Surrogate-model predictions

C(0001) [P6_3/mmc] on a PtGe(101) [Pnma] substrate; estimated r2SCAN+rVV10; work of separation W_sep: 0.38 J/m^2
Ag(100) [Fm-3m] on a SrS2(112) [I4/mcm] substrate; estimated r2SCAN+rVV10 (remark: this method failed a lab check: work of separation); work of separation W_sep: 0.94 J/m^2
Pm-3m TbHg(110) on P-6m2 MoC(11-20); estimated r2SCAN+rVV10; work of separation W_sep: 3.19 J/m^2
Pb(001) on B-ended MoB2(0001) (rhombohedral MoB2 structure); estimated r2SCAN+rVV10 (remark: this method has passed no lab check, and failed one on pairs that react); work of separation W_sep: 1.43 J/m^2
SnTe(111) [Fm-3m] on a RbLuS2(10-14) [R-3m] substrate; estimated r2SCAN+rVV10; work of separation W_sep: 0.42 J/m^2
SrSn(001) [Cmcm] on a LaPd3(110) [Pm-3m] substrate; estimated r2SCAN+rVV10; work of separation W_sep: 2.22 J/m^2
LaNi2(111) [Fd-3m] on a Ti(0001) [P6_3/mmc] substrate; estimated r2SCAN+rVV10; work of separation W_sep: 2.86 J/m^2
Ir(100) [Fm-3m] on a WTe2(001) [Pmn2_1] substrate; estimated r2SCAN+rVV10; work of separation W_sep: 1.72 J/m^2
YB4(100) [P4/mbm] on an Ag2BaSnS4(010) [I222] substrate; estimated r2SCAN+rVV10 (remark: this method failed a lab check: work of separation); work of separation W_sep: 2.1 J/m^2
TbAs(100) [Fm-3m] on a SrSnO3(010) [Pnma] substrate; estimated r2SCAN+rVV10 (remark: this method failed a lab check: work of separation); work of separation W_sep: 2.39 J/m^2
CsPbF3(100) [Pm-3m] on a GaP(100) [F-43m] substrate; estimated r2SCAN+rVV10; work of separation W_sep: 0.63 J/m^2
R-3m HgIn(10-14) on Cmc21 Ag2GeS3(100); estimated r2SCAN+rVV10 (remark: this method failed a lab check: work of separation); work of separation W_sep: 0.65 J/m^2